Values estimated by a neural network for known or invented materials (not simulated directly)

When non-crystalline (ZrO2)0.703(La2O3)0.099(GeO2)0.198 is calculated with ML-r2SCAN+rVV10 (remark: a learned potential made the glass), the formation energy is -3.4 eV/atom.
We ran ML-r2SCAN+rVV10 on non-crystalline (ZnO)0.837(Ga2O3)0.105(In2O3)0.029(Al2O3)0.029 (remark: a learned potential made the glass) and found that its formation energy is -1.7 eV/atom.